Surrogate-model predictions

film of I4$_1$/amd Sn(101) on Fd$\bar{3}$m LiGa(110) by surrogate r2SCAN+rVV10 -> work of separation 1.26 J/m²
film of C2/m Nb$_2$Se(100) on Fm$\bar{3}$m SnTe(100) by surrogate r2SCAN+rVV10 (remark: this method failed a lab check: work of separation) -> work of separation 1.17 J/m²
film of Fd$\bar{3}$m ZnAl$_2$O$_4$(100) on Immm K$_2$PtS$_2$(011) by surrogate r2SCAN+rVV10 -> work of separation 0.98 J/m²
film of Pm$\bar{3}$m TiIr$_3$(110) on Im$\bar{3}$m V(110) by surrogate r2SCAN+rVV10 -> work of separation 6.13 J/m²
CuAu(101) bonded to W-terminated WC(0001) (tungsten carbide structure) by surrogate r2SCAN+rVV10 (remark: this method has passed no lab check, and failed one on pairs that react) -> work of separation 3.92 J/m²
I-43d Cu15Si4(110) on Pm-3m NbRh3(100) by surrogate r2SCAN+rVV10 -> work of separation 4.2 J/m²
film of R$\bar{3}$m HgIn(01$\bar{1}$2) on Cmcm FeAl$_6$(001) by surrogate r2SCAN+rVV10 -> work of separation 1.63 J/m²
film of P2$_1$/m NbSe$_3$(10$\bar{1}$) on P2$_1$/m TaS$_3$(10$\bar{1}$) by surrogate r2SCAN+rVV10 -> work of separation 0.31 J/m²
film of Fm$\bar{3}$m Ir(111) on P4/mmm TaRu(110) by surrogate r2SCAN+rVV10 -> work of separation 6.11 J/m²
film of P2$_1$/m ZrTe$_3$(001) on Fm$\bar{3}$m PbS(100) by surrogate r2SCAN+rVV10 (remark: this method failed a lab check: work of separation) -> work of separation 0.34 J/m²
Pnma CaSnO3(001) on Pm-3m SrTiO3(110) by surrogate r2SCAN+rVV10 -> work of separation 2.96 J/m²
film of P$\bar{6}$m2 ZrTe(11$\bar{2}$0) on Pm$\bar{3}$m Ca$_3$SnO(110) by surrogate r2SCAN+rVV10 (remark: this method failed a lab check: work of separation) -> work of separation 1.37 J/m²
film of P3$_1$21 GeO$_2$(01$\bar{1}$1) on P6$_3$/mmc MgMoN$_2$(0001) by surrogate r2SCAN+rVV10 -> work of separation 3.01 J/m²
film of Pm$\bar{3}$m FeNi$_3$(111) on I4/mcm Mo$_5$Si$_3$(110) by surrogate r2SCAN+rVV10 -> work of separation 4.22 J/m²
Fm-3m Al(100) on P63/mmc Co(10-10) by surrogate r2SCAN+rVV10 -> work of separation 3.63 J/m²
film of Fm$\bar{3}$m DyH$_2$(111) on P4/mmm MnPt(101) by surrogate r2SCAN+rVV10 -> work of separation 2.36 J/m²
Tl(0001) bonded to Ti$_2$N(101) (anti-rutile structure) by surrogate r2SCAN+rVV10 (remark: this method has passed no lab check, and failed one on pairs that react) -> work of separation 1.82 J/m²
film of P4/nmm Ta$_2$Se(001) on P2/c ScTaO$_4$(110) by surrogate r2SCAN+rVV10 (remark: this method failed a lab check: work of separation) -> work of separation 0.34 J/m²
film of Pm$\bar{3}$m SrTl(111) on I4/mcm Mo$_5$Ge$_3$(110) by surrogate r2SCAN+rVV10 -> work of separation 1.98 J/m²
Cmcm HfGe2(001) on Fd-3m Si(100) by surrogate r2SCAN+rVV10 (remark: this method failed a lab check: work of separation) -> work of separation 2.52 J/m²
film of Pnma PtSi(100) on P6$_3$/mmc Er(0001) by surrogate r2SCAN+rVV10 -> work of separation 4.04 J/m²
Fm-3m Cu(111) on P42/mnm CoGa3(111) by surrogate r2SCAN+rVV10 -> work of separation 2.49 J/m²
film of R$\bar{3}$m RbLuS$_2$(0001) on Fm$\bar{3}$m Na$_2$S(111) by surrogate r2SCAN+rVV10 -> work of separation 0.54 J/m²
film of P4$_2$/mnm Ti$_2$N(110) on P6$_3$/mmc PdTe(0001) by surrogate r2SCAN+rVV10 -> work of separation 4.17 J/m²